PtAs4 (platinum arsenide) (Ccce); ML-DFT-r2SCAN; highest phonon frequency: 264 cm-1
MgSc3O8 (magnesium scandium oxide) (C2); ML-r2SCAN+U; highest phonon frequency: 1003 cm-1
Mg3AlSb3 (Pnma); ML-DFT-r2SCAN; highest phonon frequency: 326 cm-1
RbAuO (rubidium gold oxide) (I4/mmm); ML-r2SCAN+rVV10; highest phonon frequency: 580 cm-1
K2Ni3Se4 (potassium nickel selenide) (Fddd); ML-r2SCAN+rVV10; highest phonon frequency: 287 cm-1
Li2Al2Mo3O9 (P21); ML-r2SCAN+U; highest phonon frequency: 789 cm-1
KSrBiHfO6 (F-43m); ML-DFT-r2SCAN; highest phonon frequency: 826 cm-1
Zr2Ge (zirconium germanide) (I4/mcm); ML-DFT-r2SCAN; highest phonon frequency: 259 cm-1
V2RhC2 (vanadium rhodium carbide) (I4/mmm); ML-DFT-r2SCAN; highest phonon frequency: 825 cm-1
NaAsF4 (P21); ML-DFT-r2SCAN; highest phonon frequency: 659 cm-1
C12H8O4N2 (Cmmm); ML-r2SCAN+rVV10; highest phonon frequency: 3334 cm-1
Na3Ba3GaP4 (sodium barium gallium phosphide) (P63mc); ML-r2SCAN+rVV10; highest phonon frequency: 318 cm-1
Ga2AlNb9B2C (C2); ML-DFT-r2SCAN; highest phonon frequency: 651 cm-1
Ca2MnNb2O8 (calcium manganese niobium oxide) (C2/c); ML-r2SCAN+U; highest phonon frequency: 815 cm-1
BaLaAlTe4 (barium lanthanum aluminum telluride) (P4/nbm); ML-r2SCAN+rVV10; highest phonon frequency: 350 cm-1
PbZnNiO4 (lead zinc nickel oxide) (Imma); ML-r2SCAN+U; highest phonon frequency: 602 cm-1